Estimates for ideal, clean interfaces

ML-r2SCAN+rVV10 predicts that α-V$_3$S(100) with a tetragonal TaMoN(001) overlayer has an ideal work of separation (W$_{sep}$) of 2.39 J/m^2.

ML-r2SCAN+rVV10 predicts that bcc Cr(110) with a CrB-type TaB(010) overlayer has an ideal work of separation (W$_{sep}$) of 4.94 J/m^2.

ML-r2SCAN+rVV10 gives orthorhombic BaCu$_2$Se$_2$(001) with an orthorhombic CaAg(010) overlayer (remark: this method failed a lab check: work of separation) an ideal work of separation (W$_{sep}$) of 1.87 J/m^2.

ML-r2SCAN+rVV10 gives hexagonal Cd(0001) with a cubic ScAs(100) overlayer an ideal work of separation (W$_{sep}$) of 0.79 J/m^2.